At the ML-r2SCAN level, hexagonal ZrNiZn [P-62m] shows an enthalpy of formation of -0.43 eV/atom.

At the ML-PBEsol level, monoclinic Hf5O2 [C2/c] shows an electron-phonon resistivity at 300 K of 70 μΩ cm.